Values estimated by a neural network for known or invented materials:

Crystal, Functional, Remark, Electron injection barrier [eV]
1L SnS₂/Mo(111), ML-r2SCAN+rVV10 with HSE06 band edges, this method failed a lab check, 0.77
1L PtTe₂/Sc(101̄0), ML-r2SCAN+rVV10 with HSE06 band edges, this method failed a lab check, 1.28
1L WSSe (S side down)/TaN(110), ML-r2SCAN+rVV10 with HSE06 band edges, this method failed a lab check, 0.46
1L HfS₂/Au(110), ML-r2SCAN+rVV10 with HSE06 band edges, this method failed a lab check, 0.29
1L ZrS₂/Tl(0001), ML-r2SCAN+rVV10 with HSE06 band edges, this method failed a lab check, 0.28
monolayer BiOCl on Tl(10-10), ML-r2SCAN+rVV10 with HSE06 band edges, this method failed a lab check, -0.38
1L ZrS₂/VN(100), ML-r2SCAN+rVV10 with HSE06 band edges, this method failed a lab check, 0.31
1L BiOBr/Ru(101̄1), ML-r2SCAN+rVV10 with HSE06 band edges, this method failed a lab check, -0.49
1L PtSe₂/Ru(0001), ML-r2SCAN+rVV10 with HSE06 band edges, this method failed a lab check, 1.13
monolayer MoTe2 on Fe(110), ML-r2SCAN+rVV10 with HSE06 band edges, this method failed a lab check, 0.67
monolayer phosphorene on Ru(11-20), ML-r2SCAN+rVV10 with HSE06 band edges, this method failed a lab check, 0.68
1L MoSe₂/CoSi₂(111), ML-r2SCAN+rVV10 with HSE06 band edges, this method failed a lab check, 1.23
monolayer SnS2 on CoSi2(110), ML-r2SCAN+rVV10 with HSE06 band edges, this method failed a lab check, 0.58
monolayer SnS on TiS2, ML-r2SCAN+rVV10 with HSE06 band edges, this method failed a lab check, 1.89
1L SnO/Td-MoTe₂, ML-r2SCAN+rVV10 with HSE06 band edges, this method failed a lab check, 2.51
1L GaSe/Cd(101̄0), ML-r2SCAN+rVV10 with HSE06 band edges, this method failed a lab check, 0.73